ML-r²SCAN predicts that the (010) surface plane of FrHfSeTe<sub>2</sub>Tl (P2<sub>1</sub>/c, no. 14) has a specific surface energy of 0.12 J m-2.
ML-r²SCAN+rVV10 gives the rhombohedral NiS(10-11)/monoclinic MgWO<sub>4</sub>(010) interface (remark: this method failed a lab check) a W<sub>sep</sub> of 0.45 J m-2.